Estimated by a model fitted to DFT

At the estimated r2SCAN+rVV10 level, FePt(101) (P4/mmm) on an Ir(100) (Fm-3m) substrate shows a work per unit area to separate the interface into two free surfaces of 4.79 J/m2.